Properties predicted by machine learning for materials that may not exist (not calculations):

1. anti-bixbyite magnesium nitride, Ge atom occupying a N lattice site: ML-HSE06 (remark: further charges may be stable) (+/0) level relative to the valence band maximum 1.5 eV
2. Cu3TaSe3S (R3m), S vacancy: ML-DD-RSH-CAM (remark: further charges may be stable) (+/0) level relative to the valence band maximum 1.0 eV
3. ZnGa3ON3 (P1), interstitial H: ML-r2SCAN with HSE06 band edges (remark: further charges may be stable) (+/0) level relative to the valence band maximum 2.6 eV
4. calcium pyroarsenate (P3), As self-interstitial: ML-HSE06 (remark: further charges may be stable) (+/0) level relative to the valence band maximum 4.0 eV
5. Be2Si2PN3 (P21/c), P on Si's site: ML-r2SCAN with HSE06 band edges (remark: further charges may be stable) (+/0) level relative to the valence band maximum 3.2 eV
6. Sr(SSnN)2 (C2/c), S self-interstitial: ML-DD-RSH-CAM (remark: further charges may be stable) (+/0) level relative to the valence band maximum 1.1 eV
7. BaFe2S4 (P4/nbm), Gd on Fe's site: ML-r2SCAN+rVV10 with HSE06 band edges (remark: further charges may be stable; 4f levels left out) (+/0) level relative to the valence band maximum 0.6 eV
8. Cd3ZrSi2O9 (P21/c), Cl on O's site: ML-r2SCAN with HSE06 band edges (remark: further charges may be stable) (+/0) level relative to the valence band maximum 4.2 eV
9. CsBiSb (Fmmm), Nd atom occupying a Bi lattice site: ML-r2SCAN+rVV10 with HSE06 band edges (remark: further charges may be stable; 4f levels left out) (+/0) level relative to the valence band maximum 0.2 eV
10. alpha-magnesium sulfate, Ti atom occupying a Mg lattice site: ML-r2SCAN with HSE06 band edges (remark: further charges may be stable) (+/0) level relative to the valence band maximum 4.3 eV
11. chalcopyrite GaAlN2, Ag atom occupying a Ga lattice site: ML-r2SCAN with HSE06 band edges (remark: further charges may be stable) (+/0) level relative to the valence band maximum 1.0 eV
12. Cu3Ga4PS6 (R3), Co on Cu's site: ML-r2SCAN with HSE06 band edges (remark: further charges may be stable) (+/0) level relative to the valence band maximum 1.1 eV
13. Hg3AuAlSe6 (R3), Au on Al's site: ML-r2SCAN with HSE06 band edges (remark: further charges may be stable) (+/0) level relative to the valence band maximum 0.4 eV
14. BaCu2Se2 (Pnma), As on Se's site: ML-r2SCAN with HSE06 band edges (remark: further charges may be stable) (+/0) level relative to the valence band maximum 0.0 eV
15. platinum(II) sulfide (P42/m), Br atom occupying a S lattice site: ML-r2SCAN with HSE06 band edges (remark: further charges may be stable) (+/0) level relative to the valence band maximum 1.2 eV
16. Mg3SeS2 (Immm), Br atom occupying a S lattice site: ML-r2SCAN with HSE06 band edges (remark: further charges may be stable) (+/0) level relative to the valence band maximum 3.2 eV
17. Y3AgGeS7 (P-1), As on Ge's site: ML-r2SCAN with HSE06 band edges (remark: further charges may be stable) (+/0) level relative to the valence band maximum 1.6 eV
18. HfSnO3 (P21/c), Sb atom occupying a Sn lattice site: ML-DD-RSH-CAM (remark: further charges may be stable) (+/0) level relative to the valence band maximum 2.8 eV
19. SnGe3O8 (Immm), Cl atom occupying an O lattice site: ML-r2SCAN with HSE06 band edges (remark: further charges may be stable) (+/0) level relative to the valence band maximum 3.2 eV
20. Cd2TeSe (I-42d), Sm atom occupying a Cd lattice site: ML-HSE06 (remark: further charges may be stable; 4f levels left out) (+/0) level relative to the valence band maximum 1.5 eV
21. RbCdP3O9 (P-6c2), Rb self-interstitial: ML-HSE06 (remark: further charges may be stable) (+/0) level relative to the valence band maximum 5.4 eV
22. GaAlTe3 (Cmc21), Si atom occupying an Al lattice site: ML-r2SCAN+rVV10 with HSE06 band edges (remark: further charges may be stable) (+/0) level relative to the valence band maximum 1.0 eV
23. Sr2Ge2Se5 (P21/c), Li atom occupying a Se lattice site: ML-r2SCAN+rVV10 with HSE06 band edges (remark: further charges may be stable) (+/0) level relative to the valence band maximum 1.5 eV
24. hafnium oxide (P21/c), O vacancy: ML-DD-RSH-CAM (remark: further charges may be stable) (+/0) level relative to the valence band maximum 5.0 eV